Surrogate-model predictions.

Crystal  Symmetry  Functional  Longitudinal sound velocity [km/s]
La2Mg4RuAu  Amm2  ML-r2SCAN  3.85
NbCu4Sn  F-43m  ML-r2SCAN  4.98
Ga3Zr2Cu4  P-3m1  ML-r2SCAN  5.03
Zr6Pd7Zn16  Fm-3m  ML-r2SCAN  4.80
SrNb2O5  Cmmm  ML-r²SCAN+rVV10  7.46
CrTi3Se8  P-6m2  ML-r²SCAN+rVV10  3.39
V3NiGe3  C2/m  ML-r2SCAN  5.86
Al7Zn4GaSi4As16  I-42m  ML-r2SCAN  5.63